Source of all values: a machine-learned model estimating the named method's output, not calculations or measurements. Some random noise has been added.

In estimated HSE06, the binding energy (cost of moving the two defects far apart, all species neutral) associated with SiGe, ordered as zinc blende (the real alloy is random) with substitutional Zr on the Si site sitting right next to one Li atom in an interstitial position is 1.0 eV.
Here the binding energy (energy released when two neutral defects form a neutral pair) for the Li_i defect adjacent to Sc at an interstitial site in BN (F-43m) is given by estimated HSE06 as 2.3 eV.
Going by estimated r2SCAN, the interfacial dopant segregation energy for one Nb atom in an interstitial position at the SiGe(110) face beneath a layer of Nb (bcc) (remark: an idealized interface) should be -3.03 eV.
The value we adopt for the estimated HSE06 binding energy (energy released when two neutral defects form a neutral pair) of La2O3 containing Sc at an interstitial site and an extra O atom between lattice sites as nearest neighbours is 3.90 eV.
For one F atom in an interstitial position placed at the W-on-Si(001) interface (remark: an idealized interface), we find the estimated r2SCAN segregation energy per dopant atom to be -1.5 eV.
At the estimated HSE06 level, the defect-pair binding energy (all species neutral, positive for attraction) for the nearest-neighbour configuration of the F-on-O substitution and Pt on the Si sublattice in α-quartz SiO2 is about 6.11 eV.
